| crystal | space group | system | method | energy to exchange two nearby atoms [eV] |
|---|---|---|---|---|
| tetragonal Ag₂MnSi₂ | I4/mmm | Ag and Si on each other's sites, charge: 0 | ML-DFT (r2SCAN) | 0.9 |
| Ca4GdO(ScO3)3 | Cm | Ca and Gd on each other's sites, charge: 0 | ML-DFT (r2SCAN) | 0.2 |
| cubic OsTcHf₂ | Fm-3m | Hf and Os on each other's sites, charge: 0 | ML-DFT (r2SCAN) | 3.2 |
| Cu2TiNb | Fm-3m | Nb and Cu on each other's sites, charge: 0 | ML-DFT (r2SCAN) | 1.1 |
| cubic Pd₃Ge | Pm-3m | Ge and Pd on each other's sites, charge: 0 | ML-DFT (r2SCAN) | 1.5 |
| orthorhombic PtMg₂Ba | Cmcm | Mg and Ba on each other's sites, charge: 0 | ML-DFT (r2SCAN) | 1.6 |
| RbZnBi3F12 | P63/mmc | Zn and Rb on each other's sites, charge: 0 | ML-DFT (r2SCAN) | 2.6 |
| trigonal NiMgSrF₆ | P-31c | Mg and Ni on each other's sites, charge: 0 | ML-r²SCAN+U | -0.1 |
| Ni3BiN | P4/mmm | Ni and Bi on each other's sites, charge: 0 | ML-DFT (r2SCAN) | 3.0 |
| monoclinic TaSi | C2/c | Si and Ta on each other's sites, charge: 0 | ML-DFT (r2SCAN) | 4.8 |
| AlTi3S6 | C2/c | S and Al on each other's sites, charge: 0 | ML-DFT (r2SCAN) | 4.5 |
| rhombohedral Re₂B₃ | R-3m | B and Re on each other's sites, charge: 0 | ML-DFT (r2SCAN) | 7.3 |
| rhombohedral BiRbF₄ | R-3 | Bi and Rb on each other's sites, charge: 0 | ML-DFT (r2SCAN) | 1.2 |
| rhombohedral ordered Zn₀.₅Hg₀.₅S | R3m | Hg and Zn on each other's sites, charge: 0 | ML-DFT (r2SCAN) | -0.1 |
| Gd2MoO6 | C2/c | Gd and Mo on each other's sites, charge: 0 | ML-DFT (r2SCAN) | 2.8 |
| trigonal Sn₄Ga₂Al₂Y₅ | P3m1 | Ga and Al on each other's sites, charge: 0 | ML-DFT (r2SCAN) | 0.1 |
| Ag7Se2 | P21/c | Ag and Se on each other's sites, charge: 0 | ML-DFT (r2SCAN) | 1.0 |
| orthorhombic ordered Mg₀.₄Zn₀.₆Se₀.₂S₀.₈ | Cmc2₁ | S and Zn on each other's sites, charge: 0 | ML-r²SCAN+rVV10 | 5.5 |
| cubic Cu₃SeO₆ | Pa-3 | Cu and Se on each other's sites, charge: 0 | ML-DFT (r2SCAN) | 2.6 |
| Ga2ZrO5 | P21/c | Zr and O on each other's sites, charge: 0 | ML-DFT (r2SCAN) | 9.2 |
| orthorhombic Al₉Mn₂Ti₃ | Immm | Al and Mn on each other's sites, charge: 0 | ML-DFT (r2SCAN) | 0.5 |
| Ca3Sr4O7 | Fmm2 | Ca and Sr on each other's sites, charge: 0 | ML-DFT (r2SCAN) | -0.1 |
| hexagonal Ni₁₂Yb₂As₇ | P-6 | Ni and Yb on each other's sites, charge: 0 | ML-DFT (r2SCAN) | 2.3 |
| monoclinic CrNaP₂S₆ | P2₁/c | Na and P on each other's sites, charge: 0 | ML-DFT (r2SCAN) | 3.2 |
| orthorhombic ordered Zr₀.₇₅Hf₀.₂₅ | Pmmn | Zr and Hf on each other's sites, charge: 0 | ML-DFT (r2SCAN) | 0.2 |
| NiNb2O6 | Pbcn | Nb and Ni on each other's sites, charge: 0 | ML-DFT (r2SCAN) | 1.6 |
| monoclinic BSe | C2/m | B and Se on each other's sites, charge: 0 | ML-DFT (r2SCAN) | 4.5 |
| Bi3O2Se3 | P2 | O and Se on each other's sites, charge: 0 | ML-r²SCAN+rVV10 | 1.5 |
| Mg15ZnO16 | P4/mmm | Mg and Zn on each other's sites, charge: 0 | ML-DFT (r2SCAN) | -0.1 |
| orthorhombic Co₂Se₃ | Pbcn | Co and Se on each other's sites, charge: 0 | ML-DFT (r2SCAN) | 4.7 |
| hexagonal NiAlP₂ | P6₃/mmc | Ni and Al on each other's sites, charge: 0 | ML-DFT (r2SCAN) | 1.7 |
| tetragonal MnGe | I4/m | Mn and Ge on each other's sites, charge: 0 | ML-DFT (r2SCAN) | 1.6 |